Machine-learning estimates, not calculations

## Y2O3, vacancy-assisted B on Y sites (with V_Y) in charge state -3, bixbyite
ML-estimated r2SCAN results
diffusion barrier: 2.16 eV

## CdTe (F-43m), Be(i) [+2], zinc-blende
estimated HSE06 results
long-range migration barrier: 0.65 eV

## C (Fd-3m), interstitially diffusing Fe [+3], diamond-cubic
surrogate HSE06 results
migration barrier: 1.98 eV

## Cu2O (Pn-3m), Br atom at an interstitial site, q = -1, cuprite
estimated HSE06 results
long-range migration barrier: 0.28 eV

## ZrN (Fm-3m), Lu on the N site paired with a N vacancy, rock-salt
ML-estimated r2SCAN results
diffusion barrier: 3.88 eV

## SnO2, Ge_i(+2), rutile
ML-predicted r2SCAN results
migration enthalpy: 1.11 eV

## bulk 2H-WSe2, Ta on interstitial sites with charge +1
ML-predicted r2SCAN results
energy barrier for diffusion (excluding formation): 1.72 eV

## θ-Al2O3, Te in interstitial configuration in charge state 0
ML-predicted r2SCAN results
migration barrier: 0.31 eV

## SiC, Mn_i with charge +1, 4H
estimated HSE06 results
migration barrier: 3.38 eV

## ZnSe (F-43m), migration of interstitial bromine, zinc-blende, charge +1
ML-HSE06 results
activation energy for migration: 0.65 eV

## ZrO2, B_Zr–V_Zr complex with charge -5, monoclinic
surrogate HSE06 results
energy barrier for diffusion (excluding formation): 2.36 eV

## CaF2, Hf_Ca-V_Ca pair carrying total charge 0, fluorite-type
ML-r2SCAN results
diffusion barrier: 3 eV

## AlAs, 0 state of the interstitial Se atom, zinc-blende
ML-estimated r2SCAN results
migration energy: 1.26 eV

## Si (Fd-3m), -1 state of mobile interstitial Au, diamond-cubic
ML-predicted r2SCAN results
rate-limiting migration barrier: 0.62 eV

## La2O3, interstitial C atom, q = 0, hexagonal
surrogate r2SCAN results
diffusion barrier: 1.54 eV

## zinc blende ZnTe, migration of the vanadium interstitial, net charge 0
ML-estimated r²SCAN results
migration barrier: 1.04 eV

## rhombohedral LaAlO3, interstitial As carrying total charge +5
surrogate HSE06 results
migration barrier: 2.77 eV

## SnO (P4/nmm), interstitial Zr, q = +2, tetragonal
ML-estimated r2SCAN results
migration barrier: 1.09 eV

## BAs (F-43m), vacancy-assisted Cd on B sites (with V_B) in the -4 charge state, zinc-blende
estimated HSE06 results
migration barrier: 3.98 eV

## WS2, interstitial Sb in the +1 charge state, bulk 2H
ML-estimated r2SCAN results
activation energy for migration: 1.12 eV

## HfO2 (P21/c), interstitial Ag diffusion, monoclinic, charge 0
estimated HSE06 results
migration barrier: 1.85 eV

## InGaAs2 (P-4m2), +1 state of Ru_i, ordered zinc-blende
ML-predicted r2SCAN results
rate-limiting migration barrier: 0.61 eV

## Y3Al5O12 (Ia-3d), substitutional S on the O sublattice diffusing with a O vacancy in charge state 0, garnet
ML-HSE06 results
kinetic barrier to long-range diffusion: 3.77 eV

## SrTiO3 (I4/mcm), Ta_int, q = +3, tetragonal
ML-estimated HSE06 results
kinetic barrier to long-range diffusion: 2.45 eV